Estimated by a model fitted to DFT

Within estimated r²SCAN+rVV10, cubic HoTl(100) grown on cubic BeSe(110) (remark: this method failed a lab check: work of separation) is found to have a work of separation of 1.32 J/m². Within estimated r²SCAN+rVV10, orthorhombic LaInO3(100) grown on α-Ge3N4(10-10) is found to have a work of separation of 2.13 J/m². bcc V(100) grown on hexagonal Pd2Si(10-10) was studied in estimated r²SCAN+rVV10, where its work of separation equals 4.18 J/m². Within estimated r²SCAN+rVV10, rhombohedral RbIO3(11-20) grown on tetragonal MgF2(100) is found to have a work of separation of 0.7 J/m². Within estimated r²SCAN+rVV10, cubic SrMg(110) grown on orthorhombic GdAlO3(001) (remark: this method failed a lab check: work of separation) is found to have a work of separation of 1.02 J/m². Pm-3m HoRh(110) on Im-3m Ir3Ge7(110) was studied in estimated r²SCAN+rVV10, where its work of separation equals 2.93 J/m². Within estimated r²SCAN+rVV10, hexagonal Sr(10-11) grown on tetragonal Zr2Ni(101) is found to have a work of separation of 1.57 J/m². Within estimated r²SCAN+rVV10, cubic Ca(110) grown on orthorhombic Hf3AlN(001) is found to have a work of separation of 1.77 J/m². Within estimated r²SCAN+rVV10, rhombohedral NaHoS2(0001) grown on rhombohedral Sb2TeSe2(0001) is found to have a work of separation of 0.3 J/m². P63/mmc Hf(10-10) on Pnma MoGe2(001) was studied in estimated r²SCAN+rVV10, where its work of separation equals 3.99 J/m². Within estimated r²SCAN+rVV10, P6/mmm YGa2(10-11) on Pnma Nb2C(100) is found to have a work of separation of 2.83 J/m². cubic Ir(100) grown on tetragonal Zr2Ni(211) was studied in estimated r²SCAN+rVV10, where its work of separation equals 6.12 J/m². Within estimated r²SCAN+rVV10, cubic NiAl(110) grown on cubic Li2Se(111) (remark: this method failed a lab check: work of separation) is found to have a work of separation of 0.46 J/m². Within estimated r²SCAN+rVV10, tetragonal Zr3Te(100) grown on hexagonal Mg(0001) is found to have a work of separation of 1.7 J/m². Pm-3m NiAl(110) on P-3m1 ThCu2P2(10-11) was studied in estimated r²SCAN+rVV10 (remark: this method failed a lab check: work of separation), where its work of separation equals 1.67 J/m². F-43m BeTe(110) on Fm-3m PbF2(110) was studied in estimated r²SCAN+rVV10, where its work of separation equals 1.2 J/m². cubic RbI(100) grown on hexagonal YCuO2(10-10) was studied in estimated r²SCAN+rVV10, where its work of separation equals 0.44 J/m². Within estimated r²SCAN+rVV10, the Mo(110)/polar orthorhombic hafnia-type HfO2(210) interface (remark: this method failed a lab check: a work of adhesion's change between two substrates) is found to have a work of separation of 1.8 J/m². fcc Al(110) grown on β-PbF2(110) was studied in estimated r²SCAN+rVV10 (remark: this method failed a lab check: work of separation), where its work of separation equals 0.95 J/m². Within estimated r²SCAN+rVV10, Fm-3m Li2Te(111) on P-3m1 Tm2O2S(0001) is found to have a work of separation of 0.59 J/m². Pm-3m HfRu(100) on Ia-3 Sc2O3(100) was studied in estimated r²SCAN+rVV10 (remark: this method failed a lab check: work of separation), where its work of separation equals 1.88 J/m². L12 Ni3Si(110) grown on cubic BaS(100) was studied in estimated r²SCAN+rVV10 (remark: this method failed a lab check: work of separation), where its work of separation equals 1.47 J/m². Within estimated r²SCAN+rVV10, Cmcm TaB(010) on Pm-3m TmIn3(111) is found to have a work of separation of 3.47 J/m². Within estimated r²SCAN+rVV10, Im-3m Ta(110) on Pm-3m Sr3BiN(110) (remark: this method failed a lab check: work of separation) is found to have a work of separation of 0.95 J/m². Within estimated r²SCAN+rVV10, Fm-3m Al(111) on Im-3m Nb(100) is found to have a work of separation of 3.5 J/m². Pmmn Cu3Al(001) on I4/mcm Nb5Si3(100) was studied in estimated r²SCAN+rVV10, where its work of separation equals 3.22 J/m². Im-3m Ta(110) on P63/mmc SrAgP(0001) was studied in estimated r²SCAN+rVV10 (remark: this method failed a lab check: work of separation), where its work of separation equals 2.68 J/m². Pnna BiTaO4(010) on P21/c Ba2Bi2O5(100) was studied in estimated r²SCAN+rVV10, where its work of separation equals 0.4 J/m². P213 RuSi(100) on P213 RuGe(100) was studied in estimated r²SCAN+rVV10, where its work of separation equals 4.55 J/m². Within estimated r²SCAN+rVV10, monoclinic Pt3Si(10-1) grown on TaN(11-20) [P-6m2] is found to have a work of separation of 3.5 J/m². Within estimated r²SCAN+rVV10, cubic Si(110) grown on cubic KTaO3(110) is found to have a work of separation of 1.69 J/m². Within estimated r²SCAN+rVV10, the CuPd(110)/YAlO3(001) interface (remark: this method failed a lab check: a work of adhesion's change between two substrates) is found to have a work of separation of 1.47 J/m².